Compound & Symmetry & System & Theory & Result \\
\hline
Cs3KCa8Gd4Te16 & Cmmm, orthorhombic & neutral tellurium vacancy defect, Te-rich conditions & ML-r²SCAN+rVV10 & E_f 4.25 eV \\
BaLaO2 & C2/m & (010) surface & ML-DFT (r2SCAN) & oxygen adsorption energy calculated with the r²SCAN functional -1.89 eV \\